Estimates, from a fitted model

ML-estimated forbidden gap [eV]
GdGa3Cd4O10: 3.1
Li3Sc(AsO4)2: 5.4
Ca0.3LaCo0.7O3: 1.2
CuLiF3: 3.7
CsNdCoTe3: 0.75
Cs2NiO4: 1.4
Sr2FeMo0.99W0.01O6: 0.51
Na2HgGe2S6 (Cc): 2.7
Cd0.85Ba0.15Te: 1.6
CsGdZn0.5Ba0.5Te3: 2.1
Gd4Cr2O9: 3.3
Mg2SmAlTe5: 1.5
Bi0.4P0.6: 0.39
CaAgScS3: 2.3
Y4Ho2AlSbS12: 2.1
MnPbSe3: 0.73
AuBr2.55Cl0.45: 1.6
TbZrBiAs2O10: 3.6
Fe2Ti0.06Si0.94O4: 3.0
CoO0.2C1.8S2N2 (C2/m): 2.9
Ba2Sb0.58As1.42S5: 1.9
Y3TmO6: 5.5
Zn0.8Sn0.2Se: 2.0
CrSb2Br2O11: 2.6
Tl2SnAu2S3.2O0.8 (P-1): 1.8
WS0.77Te1.23: 0.9
NaNdO2: 5.1
La3TmSe6 (Pnnm): 1.3
Er4CdSP4: 1.4
Ag2Sn0.82Si0.18Se3: 1.0
CdNiS2 (Pmc2_1): 0.8
Ca1.25Sr0.75ZnWO6: 3.6